Formula; Symmetry; Theory; Remark; Result
Ag(111) on B-ended Ta2B(001) (CuAl2 structure); -; ML-r2SCAN+rVV10; this method failed a lab check; interfacial cleavage energy 2.62 J/m^2
Nb2Ni3O8; R-3m, #166; an ML model of an optimally tuned hybrid with spin-orbit coupling; -; predicted band gap Eg 4.88 eV
β-AlIn0.25Ga0.75O3/β-AlIn0.5Ga0.5O3 on β-Ga2O3(−201); -; an ML model of a dielectric-dependent hybrid+SOC; this method failed a lab check; VBO (β-AlIn0.25Ga0.75O3 relative to β-AlIn0.5Ga0.5O3) -0.30 eV
Ti2Au2BN; P-3m1; ML-r²SCAN; -; heat of formation -0.90 eV/atom